According to ML-r²SCAN+rVV10, Fd-3m La2Zr2O7(110) on P63/mmc MoTe2(0001) (remark: this method failed a lab check) has a work of separation of 0.30 J/m².
At the ML-r2SCAN level, (Mg,Ti)Ox-inserted amorphous SiO₂/HfO₂ at a cation dose of 3.6×10¹⁴ cm⁻² (50% Mg, 50% Ti) (remark: a learned potential made the glass; this method failed a lab check; the HfO2 is largely crystalline) shows a threshold shift of -0.180 V.
At the ML-r2SCAN level, FeVO₂(OH)₂ (Pm) shows an electronic permittivity of 5.45.
According to ML-r²SCAN+rVV10, the Li₆Y₆ZnPd₄Rh (11-21) surface (P-62m) has a surface energy of 1.13 J/m².